Within ML-HSE06 with spin-orbit coupling, beryllium polonide (P6₃mc) is found to have a predicted band gap of 1.91 eV.

Within ML-DFT-HSE06, Cu₂MnPbSe₃S (Cm) is found to have a predicted band gap of 0.00 eV.

Within ML-DFT-HSE06, YSn₃PClO₇ (P1) is found to have a predicted band gap of 2.59 eV.

Zr₇O₁₀(ErO)F₉ (P3c1) was studied in ML-DFT-HSE06 (remark: 4f levels left out), where its predicted band gap equals 5.96 eV.

Within ML-DFT-HSE06, NaW₂SbO₈ (C2) is found to have a predicted band gap of 3.92 eV.

CaSn₄O₉ (I4̄) was studied in ML-DFT-HSE06, where its predicted band gap equals 3.51 eV.

Within ML-DFT-HSE06, Mg2Al2SiSe3 (P21) is found to have a predicted band gap of 2.40 eV.

Ag2CdGeSe4 (I-4) was studied in ML-DD-r2SCANH with spin-orbit coupling, where its predicted band gap equals 1.18 eV.

Zn₂Ga₂S₅ (P3̄m1) was studied in ML-DFT-HSE06, where its predicted band gap equals 1.36 eV.

Within ML-DFT-HSE06, YSc₂ZnN (P4/mmm) is found to have a predicted band gap of 0.00 eV.

MgAuSc (P6₃/mmc) was studied in ML-DFT-HSE06, where its predicted band gap equals 0.00 eV.

Within ML-DFT-HSE06, Na₂Ge₂Se₃S₄ (P3) is found to have a predicted band gap of 2.42 eV.

Within ML-DFT-HSE06, PdAl₃₁O₄₈ (R3) is found to have a predicted band gap of 2.26 eV.

Tm₄(W₄O₁₀)(SO₄)₄ (P1̄) was studied in ML-DFT-HSE06 (remark: 4f levels left out), where its predicted band gap equals 3.53 eV.

RbInH₂ (Pnma) was studied in ML-DFT-HSE06, where its predicted band gap equals 1.72 eV.

Y2Se3S (P-6m2) was studied in ML-DFT-HSE06, where its predicted band gap equals 0.17 eV.

Within ML-DFT-HSE06, C₁₁H₂₄ClBO₂ (P1̄) is found to have a predicted band gap of 6.45 eV.

K8Sr2Mo4ReO20(AsO4) (P1) was studied in ML-GW (G0W0@r2SCAN), where its predicted band gap equals 5.99 eV.

Within ML-DFT-HSE06, Y₆HfSnGe₃S₁₆ (Imm2) is found to have a predicted band gap of 1.83 eV.

FeSb₁₂O₃₁ (Pc) was studied in ML-DFT-HSE06, where its predicted band gap equals 1.32 eV.

Within ML-DFT-HSE06, K2ZnTiSe4 (I-42m) is found to have a predicted band gap of 2.60 eV.

CdIrF₆ (R3̄) was studied in ML-DFT-HSE06, where its predicted band gap equals 2.11 eV.

K2La2USe6 (C2/m) was studied in ML-DFT-HSE06, where its predicted band gap equals 2.57 eV.

ordered In₀.₈Al₀.₂P (I4̄m2) was studied in ML-DFT-HSE06, where its predicted band gap equals 1.88 eV.

Within ML-DFT-HSE06, Ca₃H₄O (Cmcm) is found to have a predicted band gap of 3.86 eV.

RbBa₂GaTe₄ (Pnma) was studied in ML-DFT-HSE06, where its predicted band gap equals 2.23 eV.

ReHf₁₅O₃₂ (P1) was studied in ML-DFT-HSE06, where its predicted band gap equals 3.09 eV.

Pb₂In₂S₅ (Pbca) was studied in ML-DFT-HSE06, where its predicted band gap equals 2.13 eV.

ordered Sn₀.₇₅Si₀.₂₅S₂ (C2/m) was studied in ML-DFT-HSE06, where its predicted band gap equals 1.88 eV.

Within an ML model of an optimally tuned hybrid with spin-orbit coupling, PtMo2Se4 (P-1) is found to have a predicted band gap of 0.70 eV.

K₆Mn₂Tl₆Tc₃Cl₂₅ (Cmm2) was studied in ML-DFT-HSE06, where its predicted band gap equals 2.49 eV.

BaSr2V3O9F3 (F222) was studied in ML-DFT-HSE06, where its predicted band gap equals 4.97 eV.